| Formula | Functional | Remark | Work of adhesion (W_ad) [J/m2] |
|---|---|---|---|
| bilayer 1T-Ti2NS2 | ML-r2SCAN+rVV10 | this method failed a lab check | 0.36 |
| SiTeSe in bilayer form | ML-r2SCAN+rVV10 | this method failed a lab check | 0.25 |
| bilayer ZrTe5 | ML-r2SCAN+rVV10 | this method failed a lab check | 0.27 |
| bilayer CuBr(OH) | ML-r2SCAN+rVV10 | this method failed a lab check | 0.39 |